Predictions of a model fitted to DFT for possibly hypothetical materials (not simulated directly):

formula & space group & method & result \\
\hline
CrPbSi$_4$O$_{10}$ & P4/ncc & ML-r2SCAN+U & predicted volume deformation potential of the minimum direct band gap 1.0 eV \\
Pd$_6$La$_2$P$_3$ & R3m & ML-DFT-r2SCAN & imaginary part of the dielectric constant at a wavelength of 633 nm 17 \\